formula; symmetry; system; method; remark; result
rhombohedral Ba3Sc(BO3)3; R-3, no. 148; neutral barium-site vacancy (V_Ba), Ba-rich; ML-r²SCAN; -; defect formation enthalpy ΔHf 10.04 eV
a-B0.56Si0.3In0.14O1.65; -; -; ML-r²SCAN+rVV10; a learned potential made the glass; gravimetric density 2.70 g/cm³
C12H13NO4S; P-1; (001) surface; ML-r²SCAN+rVV10; -; ionisation energy 5.47 eV
amorphous Co51Al32La17 oxide; -; -; ML-r²SCAN+rVV10; a learned potential made the glass; Young's modulus E 103 GPa
monoclinic Na2Gd2B2SeO10(101) slab; P2_1/c, no. 14; -; ML-r²SCAN; -; surface energy per unit area 0.80 J m-2
interface of Sr0.5Pb0.5HfO3 with SrZr0.75Hf0.25O3, pseudomorphic on Ba0.5Pb0.5ZrO3(001); -; -; an ML model of a dielectric-dependent hybrid + spin-orbit coupling; this method failed a lab check; valence-band offset (Sr0.5Pb0.5HfO3 minus SrZr0.75Hf0.25O3) 1.06 eV
Sr2PbTe3; I4/mmm; -; ML-HSE; -; predicted energy gap 1.88 eV
monolayer antimonene on CoSi2(111); -; -; ML-r²SCAN+rVV10 with HSE06 band edges; this method failed a lab check; ΦBn 1.02 eV
Zn2GeS4; R-3; -; ML-r²SCAN; without LO-TO splitting; highest phonon wavenumber at q = 0 (without LO–TO splitting) 408 1/cm
orthorhombic K2Cu2TiTe4; C222, no. 21; neutral titanium-site vacancy (V_Ti), Ti-rich; ML-r²SCAN; -; defect formation enthalpy ΔHf 3.90 eV
a-Al0.54Ti0.34Zr0.12O1.73; -; -; ML-r²SCAN; a learned potential made the glass; total dielectric constant (electronic + ionic) 16.2
W3Lu gate on ZrO2; -; -; ML-r²SCAN; a learned potential made the glass; ideal work of separation with unrelaxed surfaces 3.82 J m-2
tetragonal DySnO4; I4_122, no. 98; -; ML-r²SCAN+U and HSE06; -; static dielectric constant κ 11.6
monoclinic Zn2V2O7 (110) covered by cubic Pt (111); -; -; ML-r²SCAN+rVV10; this method failed a lab check; W_sep 1.06 J m-2
rhombohedral Mg4IrNi2Al; R-3m, no. 166; -; ML-r²SCAN; -; E_form -0.27 eV/atom
cubic BaF2 (111)/tetragonal ThOS (001) heterojunction; -; -; ML-r²SCAN+rVV10 with HSE06 band edges; -; valence-band offset (BaF2 minus ThOS) -4.02 eV
cubic Cs2RbHoCl6; Fm-3m, no. 225; -; ML-HSE; -; electronic dielectric constant 2.49
rhombohedral CaSc3Co4(0001) slab; R-3m, no. 166; -; ML-r²SCAN; -; E_vac − EF 2.57 eV
orthorhombic Pd2Pt3S10; F222, no. 22; -; ML-HSE06 + spin-orbit coupling; -; electron effective mass m* 0.64 m₀
tetragonal NaMgSb; P4/nmm, no. 129; -; ML-r²SCAN; -; rigidity modulus 17.8 GPa
Sr-terminated SrHfO3 (010) (orthorhombic perovskite structure)–Zn (0001) interface; -; -; ML-r²SCAN+rVV10; this method failed a lab check; W_sep 0.83 J m-2
CsCu2TaSe4; Ama2; -; ML-HSE; -; E_form -0.92 eV/atom
R-3m BaNiF6(11-20) on R-3m LaCuO2(01-12); -; -; ML-r²SCAN+rVV10; this method failed a lab check; W_sep 1.09 J m-2
orthorhombic tetraphosphorus nonaoxide; Pnma, no. 62; -; ML-r²SCAN; -; clamped-ion permittivity ε∞ computed with the r2SCAN functional 2.63
LiNbO3 (11−20) (lithium niobate structure)–Cu (111) interface; -; -; ML-r²SCAN+rVV10; this method failed a lab check; W_sep 0.87 J m-2
tetragonal RaCu2S2; I4/mmm, no. 139; sulfur vacancy (V_S) diffusion, ion charge: -2, path: the easiest; ML-r²SCAN+rVV10 on a learned potential's paths; -; migration barrier 1.06 eV
orthorhombic Ca2HoAlTe5; F222, no. 22; -; ML-r²SCAN+rVV10; -; electron effective mass m* 0.41 m₀
La2SiO5 (100) (X1 oxyorthosilicate structure)–Pb (001) interface; -; -; ML-r²SCAN+rVV10; this method failed a lab check; W_sep 0.53 J m-2
triclinic Mg2CuTeS4O2(111) slab; P-1, no. 2; from the bulk band edges; ML-r²SCAN; -; ionisation energy 5.81 eV
InSe (0001) [P-6m2]/cubic Lu2O3 (110) heterojunction; -; -; ML-r²SCAN+rVV10 with HSE06 band edges; -; valence-band offset (InSe minus Lu2O3) 0.50 eV
Rb2CrAs2; Ibam; -; ML-r²SCAN+rVV10; -; predicted energy gap 0.00 eV
triclinic Y6IrI10; P-1, no. 2; -; ML-r²SCAN+rVV10; -; predicted energy gap 0.15 eV